These calculated values have been blurred a little, so none is exact

{"compound": "HfO2", "space_group": "Pca21", "system": "interstitial Mn diffusion, polar orthorhombic, charge +3, unpaired electrons: 4", "method": "approximate r2SCAN", "remark": "r2SCAN's barrier changed by +0.44 eV from the smaller supercell to the larger, so it may not be converged in the cell's size", "kinetic barrier to long-range diffusion (along [0 0 1]) [eV]": 2.52}